Machine-learning estimates, not calculations

compound & symmetry & system & theory & binding energy (positive if they attract) (Be_Al(0) + Cl_O(+1) → Be_Al–Cl_O(+1)) [eV] \\
\hline
alpha-Al$_{2}$O$_{3}$ & R-3c, no. 167 & beryllium–chlorine complex (BeAl–ClO) & ML-predicted HSE06 & 1.2 \\